Within ML-DFT-r2SCAN, the Mg-V-Cu compound MgV6Cu7 (C2/m) is found to have a predicted band gap of 0.0 eV.

LaNbSi2N3(010) (Pmn21) was studied in ML-DFT-r2SCAN, where its work function equals 3.6 eV.

Within ML-r²SCAN+rVV10, monolayer MoSi2N4 on CoSi2(110) is found to have a unrelaxed work of separation of 0.3 J/m².

Cs3LiCl2O(151) (Cmmm) was studied in ML-r²SCAN+rVV10, where its ionization energy equals 2.8 eV.